Estimated by a model fitted to DFT

Within estimated r2SCAN+rVV10, fluorite-type PtIn2(111) on a cubic Si(100) substrate (remark: this method failed a lab check: work of separation) is found to have a work of interfacial separation of 1.77 J/m2.
tetragonal CoPt(100) on a tetragonal CdSiAs2(110) substrate was studied in estimated r2SCAN+rVV10 (remark: this method failed a lab check: work of separation), where its work of interfacial separation equals 2.5 J/m2.
B2 HoRh(111) on a rhombohedral RbDyO2(10-14) substrate was studied in estimated r2SCAN+rVV10 (remark: this method failed a lab check: work of separation), where its work of interfacial separation equals 1.21 J/m2.
orthorhombic CoB(001) on a rhombohedral Ba3Nb2O8(01-12) substrate was studied in estimated r2SCAN+rVV10 (remark: this method failed a lab check: work of separation), where its work of interfacial separation equals 0.97 J/m2.
Within estimated r2SCAN+rVV10, tetragonal Ti5Se4(110) on a B2 HoRh(100) substrate is found to have a work of interfacial separation of 2.38 J/m2.
Cmcm ZrSi2(001) on Pbcn V2C(111) was studied in estimated r2SCAN+rVV10, where its work of interfacial separation equals 3.58 J/m2.
Within estimated r2SCAN+rVV10, hexagonal AuSn(0001) on a cubic BAs(111)A substrate (remark: this method failed a lab check: work of separation) is found to have a work of interfacial separation of 1.91 J/m2.
the interface between K(110) and ε-TaN-type TaN(10−11) was studied in estimated r2SCAN+rVV10 (remark: this method has passed no lab check, and failed one on pairs that react), where its work of separation (WoS) equals 1.14 J/m2.
Within estimated r2SCAN+rVV10, cubic RuAl(110) on a delafossite PtCoO2(01-12) substrate is found to have a work of interfacial separation of 2.98 J/m2.
AuCu3-type TmIn3(110) on an antifluorite Na2Te(110) substrate was studied in estimated r2SCAN+rVV10 (remark: this method failed a lab check: work of separation), where its work of interfacial separation equals 0.71 J/m2.
Within estimated r2SCAN+rVV10, cubic NbC(100) on a chalcopyrite CuAlTe2(001) substrate (remark: this method failed a lab check: work of separation) is found to have a work of interfacial separation of 0.55 J/m2.
Immm Ti3B4(001) on P42/mnm RuO2(100) was studied in estimated r2SCAN+rVV10, where its work of interfacial separation equals 5.11 J/m2.
fluorite CaF2(110) on a cubic Xe(110) substrate was studied in estimated r2SCAN+rVV10, where its work of interfacial separation equals 0.13 J/m2.
hexagonal FeSn(0001) on a hexagonal BeO(0001)A substrate was studied in estimated r2SCAN+rVV10 (remark: this method failed a lab check: work of separation), where its work of interfacial separation equals 2.76 J/m2.
P4/mmm FePd(001) on Cmc21 Bi2SiO5(110) was studied in estimated r2SCAN+rVV10 (remark: this method failed a lab check: work of separation), where its work of interfacial separation equals 2.26 J/m2.
MoSi2-type TaNi2(110) on a hexagonal LaGa2(0001) substrate was studied in estimated r2SCAN+rVV10, where its work of interfacial separation equals 3.64 J/m2.
cubic TmAu(110) on a hexagonal NiSb(10-11) substrate was studied in estimated r2SCAN+rVV10, where its work of interfacial separation equals 2.57 J/m2.
L10 MnPt(101) on a cubic V3Si(100) substrate was studied in estimated r2SCAN+rVV10, where its work of interfacial separation equals 4 J/m2.
orthorhombic CrSBr(001) on a cubic SrTe(100) substrate was studied in estimated r2SCAN+rVV10, where its work of interfacial separation equals 0.27 J/m2.
Within estimated r2SCAN+rVV10, tetragonal Ta2Ni(101) on a β-Ba2TiO4(001) substrate (remark: this method failed a lab check: work of separation) is found to have a work of interfacial separation of 1.78 J/m2.
Within estimated r2SCAN+rVV10, L12 HfIr3(100) on a cubic FeSi(100) substrate (remark: this method failed a lab check: work of separation) is found to have a work of interfacial separation of 5.2 J/m2.
Within estimated r2SCAN+rVV10, tetragonal BaMoO4(001) on an orthorhombic CoAsS(100) substrate is found to have a work of interfacial separation of 0.94 J/m2.
Within estimated r2SCAN+rVV10, monoclinic Ni3Sn4(100) on an orthorhombic Ag3Sn(100) substrate is found to have a work of interfacial separation of 2.1 J/m2.
Within estimated r2SCAN+rVV10, C49 ZrSi2(010) on a rhombohedral CaUO4(01-12) substrate (remark: this method failed a lab check: work of separation) is found to have a work of interfacial separation of 2.26 J/m2.
Within estimated r2SCAN+rVV10, cubic ZrIr3(100) on a cubic AgBr(100) substrate (remark: this method failed a lab check: work of separation) is found to have a work of interfacial separation of 1.83 J/m2.
tetragonal MgH2(110) on a rhombohedral GeTe(11-20) substrate was studied in estimated r2SCAN+rVV10, where its work of interfacial separation equals 0.39 J/m2.
tetragonal ZnGa2S4(100) on an orthorhombic Ba2ZnBi2(010) substrate was studied in estimated r2SCAN+rVV10, where its work of interfacial separation equals 0.6 J/m2.
tetragonal Sn(100) on a tetragonal CuAu(110) substrate was studied in estimated r2SCAN+rVV10, where its work of interfacial separation equals 1.85 J/m2.
orthorhombic Zn2SnO4(010) [spinel (110)] on a tetragonal PtS(101) substrate was studied in estimated r2SCAN+rVV10, where its work of interfacial separation equals 1.45 J/m2.
Within estimated r2SCAN+rVV10, P42/mmc PtS(101) on Pnma Sr3SiO(100) is found to have a work of interfacial separation of 1.83 J/m2.
Within estimated r2SCAN+rVV10, Pm-3m VIr3(111) on Fm-3m SrF2(111) (remark: this method failed a lab check: work of separation) is found to have a work of interfacial separation of 0.66 J/m2.
tetragonal YSi2(001) on a tetragonal Hf2Si(211) substrate was studied in estimated r2SCAN+rVV10, where its work of interfacial separation equals 3.09 J/m2.